Machine-learning estimates, not calculations

[estimated HSE06] Sc2O3, mobile interstitial S with charge -2, bixbyite: migration barrier = 1.85 eV